Surrogate-model predictions

1. alpha-GaN, P_Ga-Ta_Ga pair: surrogate HSE06 (remark: shallow levels aren't counted) thermodynamic charge transition level (+1/0) from the valence band 2.85 eV
2. beta-Ga2O3 (space group C2/m), Zn_Ga substitutional defect next to the Te-on-O substitution: ML-predicted HSE06 (remark: shallow levels aren't counted) location of ε(+5/+3) above the valence band edge 1.01 eV